Surrogate-model predictions

We ran ML-predicted r²SCAN+rVV10 on Pm-3m TiRe(100) on Fm-3m ThSe(100) and found that its ideal work of separation (W_sep) is 2.96 J m-2.
We ran ML-predicted r²SCAN+rVV10 on the Na(100) [Im-3m]/TaNi2(001) [I4/mmm] interface and found that its ideal work of separation (W_sep) is 1.8 J m-2.
When the YSi2(103) [I41/amd]/Ir2P(110) [Fm-3m] interface is calculated with ML-predicted r²SCAN+rVV10, the ideal work of separation (W_sep) is 3.06 J m-2.
We ran ML-predicted r²SCAN+rVV10 on the NiBr2(0001) [R-3m]/AlInN2(010) [Pmc21] [wurtzite (10-10)] interface and found that its ideal work of separation (W_sep) is 0.41 J m-2.
When the Co2B(101) [I4/mcm]/FePt(100) [P4/mmm] interface is calculated with ML-predicted r²SCAN+rVV10, the ideal work of separation (W_sep) is 3.62 J m-2.
We ran ML-predicted r²SCAN+rVV10 on CuAu(101) on Al-ended Ta2AlC(0001) (211 MAX structure) (remark: this method has passed no lab check, and failed one on pairs that react) and found that its separation work is 3.11 J m-2.
We ran ML-predicted r²SCAN+rVV10 on the TaB2(10-11) [P6/mmm]/TlSbTe2(10-14) [R-3m] interface (remark: this method failed a lab check: work of separation) and found that its ideal work of separation (W_sep) is 1.24 J m-2.
We ran ML-predicted r²SCAN+rVV10 on the YSi2(001) [I41/amd]/Hf(10-11) [P63/mmc] interface and found that its ideal work of separation (W_sep) is 3.77 J m-2.